{"compound": "Ga(010)/SrO-terminated cubic perovskite-type SrTiO₃(001) interface", "method": "ML-r2SCAN+rVV10 with HSE06 band edges", "electron barrier [eV]": 0.55}
{"compound": "Al(111)/bixbyite-type Sc₂O₃(110) interface", "method": "ML-r2SCAN+rVV10 with HSE06 band edges", "electron barrier [eV]": 1.45}
{"compound": "Cu3Au(111) on LaOBr(001) (matlockite structure)", "method": "ML-r2SCAN+rVV10 with HSE06 band edges", "electron barrier [eV]": 1.72}
{"compound": "Co(0001)/lithiophosphate-type Li₃PO₄(010) interface", "method": "ML-r2SCAN+rVV10 with HSE06 band edges", "electron barrier [eV]": 4.31}
{"compound": "Ba(110)/rock salt-type KBr(110) interface", "method": "ML-r2SCAN+rVV10 with HSE06 band edges", "electron barrier [eV]": 0.56}
{"compound": "Cu(001)/Sr-terminated orthorhombic perovskite-type SrZrO₃(010) interface", "method": "ML-r2SCAN+rVV10 with HSE06 band edges", "electron barrier [eV]": 1.88}
{"compound": "TiAl(101)/zircon-type HfSiO₄(100) interface", "method": "ML-r2SCAN+rVV10 with HSE06 band edges", "electron barrier [eV]": 2.28}
{"compound": "Sn(100) on SnO2(101) (rutile structure)", "method": "ML-r2SCAN+rVV10 with HSE06 band edges", "electron barrier [eV]": -0.24}
{"compound": "In(101) on HfGeO4(112) (scheelite structure)", "method": "ML-r2SCAN+rVV10 with HSE06 band edges", "electron barrier [eV]": 2.71}
{"compound": "Sb(0001)/Al₂O₃(112̄0) (corundum type) interface", "method": "ML-r2SCAN+rVV10 with HSE06 band edges", "electron barrier [eV]": 3.26}
{"compound": "Cu(111) on Bi2O3(−101) (bismite structure)", "method": "ML-r2SCAN+rVV10 with HSE06 band edges", "electron barrier [eV]": 1.50}
{"compound": "Al(111)/rhombohedral trifluoride-type AlF₃(011̄2) interface", "method": "ML-r2SCAN+rVV10 with HSE06 band edges", "electron barrier [eV]": 1.67}
{"compound": "Pb(111)/rutile-type ZnF₂(110) interface", "method": "ML-r2SCAN+rVV10 with HSE06 band edges", "electron barrier [eV]": 0.63}
{"compound": "AgMg(110)/X1 oxyorthosilicate-type La₂SiO₅(100) interface", "method": "ML-r2SCAN+rVV10 with HSE06 band edges", "electron barrier [eV]": 1.92}
{"compound": "Sn(100)/BaO-terminated cubic perovskite-type BaZrO₃(001) interface", "method": "ML-r2SCAN+rVV10 with HSE06 band edges", "electron barrier [eV]": 1.33}
{"compound": "CuZn(110)/orthorhombic perovskite-type NaTaO₃(001) interface", "method": "ML-r2SCAN+rVV10 with HSE06 band edges", "electron barrier [eV]": 0.23}
{"compound": "Ba(110) on GaN(10−10) (wurtzite structure)", "method": "ML-r2SCAN+rVV10 with HSE06 band edges", "electron barrier [eV]": 0.98}
{"compound": "Cr(110)/cuprite-type Cu₂O(111) interface", "method": "ML-r2SCAN+rVV10 with HSE06 band edges", "electron barrier [eV]": 0.83}
{"compound": "CoAl(110)/orthorhombic perovskite-type LaScO₃(010) interface", "method": "ML-r2SCAN+rVV10 with HSE06 band edges", "electron barrier [eV]": 2.92}
{"compound": "Ta(110)/Ga₂O₃(010) (β-gallia type) interface", "method": "ML-r2SCAN+rVV10 with HSE06 band edges", "electron barrier [eV]": 0.47}
{"compound": "TiN(001)/HfO₂(001) (baddeleyite type) interface", "method": "ML-r2SCAN+rVV10 with HSE06 band edges", "electron barrier [eV]": 1.23}
{"compound": "Na(110)/calcite-type MgCO₃(101̄4) interface", "method": "ML-r2SCAN+rVV10 with HSE06 band edges", "electron barrier [eV]": 1.29}
{"compound": "Au(111)/rock salt-type ScN(001) interface", "method": "ML-r2SCAN+rVV10 with HSE06 band edges", "electron barrier [eV]": 0.18}
{"compound": "Cu(001)/Hf-terminated orthorhombic perovskite-type SrHfO₃(010) interface", "method": "ML-r2SCAN+rVV10 with HSE06 band edges", "electron barrier [eV]": 2.38}
{"compound": "Pb(001)/β-YF3-type YF₃(010) interface", "method": "ML-r2SCAN+rVV10 with HSE06 band edges", "electron barrier [eV]": 3.46}
{"compound": "TiN(001)/β-NaFeO2-type MgSiN₂(010) interface", "method": "ML-r2SCAN+rVV10 with HSE06 band edges", "electron barrier [eV]": 2.52}
{"compound": "Zn(0001) on LaAlO3(10−10) (rhombohedral perovskite structure)", "method": "ML-r2SCAN+rVV10 with HSE06 band edges", "electron barrier [eV]": 1.53}
{"compound": "Pt(001) on MoO3(100) (molybdite structure)", "method": "ML-r2SCAN+rVV10 with HSE06 band edges", "electron barrier [eV]": 0.39}
{"compound": "Cu₃Au(111)/C(110) (diamond type) interface", "method": "ML-r2SCAN+rVV10 with HSE06 band edges", "electron barrier [eV]": 4.06}
{"compound": "Au(111)/cubic perovskite-type KMgF₃(110) interface", "method": "ML-r2SCAN+rVV10 with HSE06 band edges", "electron barrier [eV]": 4.29}
{"compound": "Pd(111)/orthorhombic perovskite-type NaTaO₃(001) interface", "method": "ML-r2SCAN+rVV10 with HSE06 band edges", "electron barrier [eV]": 0.81}
{"compound": "Tl(0001)/rhombohedral oxyfluoride-type YOF(0001) interface", "method": "ML-r2SCAN+rVV10 with HSE06 band edges", "electron barrier [eV]": 2.44}